tetragonal GeVO₄ (No. 109) by ML-r2SCAN+U shifted to the HSE06 gap => ordinary index no at 589 nm (E ⊥ c) 2.4
Mg3Al9In5Tc2 (P21/m) by ML-r²SCAN => bare intraband plasma frequency ħω_p 2.9 eV
CaTe (P63mc), (10-10) surface, from the bulk band edges by ML-HSE06 => electron affinity (EA) 2.3 eV
hexagonal EuZn₂ (No. 191) by ML-r²SCAN => largest magnetic moment from the spin density integrated over an atomic sphere 6.9 μB
tin niobate (100) contacted by silver(111) by ML-r2SCAN+rVV10 with HSE06 band edges (remark: this method failed a lab check) => p-type barrier height 1.8 eV
hexagonal Na₆CdS₄ (No. 186) by ML-r²SCAN => longitudinal wave speed cL 4.5 km/s
monoclinic C₆H₁₀F₈O₁₂Sr (No. 15) by ML-r2SCAN+rVV10 => Debye temperature 298 K
orthorhombic La₄Ti₃Ga₇Co₄Ni₃₀ (No. 35) by ML-r²SCAN => cohesive energy 4.7 eV/atom
Hf4BSe5 (C2/m) by ML-r²SCAN => S-wave velocity VS 2.5 km/s
orthorhombic SrPd₆Al₆ (No. 71) by ML-r²SCAN => ⟨ε2^inter⟩ (800–2500 nm) 44
V7GaSi4 (P4/mmm) by ML-r²SCAN => net spin moment 0.00 Bohr magnetons per atom
trigonal ordered Ti₀.₇₅Zr₀.₂₅O₂ (No. 156) by ML-r2SCANh => predicted direct band gap 4.0 eV
MgTiAlSbO7 (P3) by ML-r²SCAN => elastic stiffness constant C33 273 GPa
monoclinic ScTi₂In₂Au₂Se (No. 10) by ML-r²SCAN => universal elastic anisotropy index 0.9
tetragonal Ni₈P (No. 139) by ML-r²SCAN => Im ε_inter at ħω = 5 eV 6.0
triclinic Lu₂BeAlBO₇ (No. 1) by ML-DD-r2SCANH with spin-orbit coupling => DD-r2SCANH minimum direct gap minus fundamental gap 0.08 eV